crystal; space group; case; method; vacuum work function [eV]
Bi5SbS4; I4/m; (110)-oriented surface; ML-r2SCAN meta-GGA; 4.09
MoZr2Sc; F-43m; (110)-oriented surface; ML-r2SCAN meta-GGA; 3.85